Estimates, from a fitted model

Table. ML-estimated fundamental gap [electron-volts].
Rb3Ta2AsS0.11Se10.89, 1.54
CsEr0.98Gd0.02ZnSe3, 2.57
Ba3Sb6Se13Sr, 1.17
As2BaCaO7, 4.87
EuSe0.3S0.7, 1.78
In1.8Cu0.1Se2.9, 1.40
Pd0.98Co0.02O, 0.90
Sn0.95Ge0.05Bi6Te10 (R-3m, #166), 0.18